Learned estimates of DFT results for known or invented materials (not calculations).

When Ti₂AlN(0001) [P6₃/mmc] on a CdS(100) [F4̄3m] substrate is calculated with ML-r²SCAN+rVV10, the interface dipole is -0.7 eV.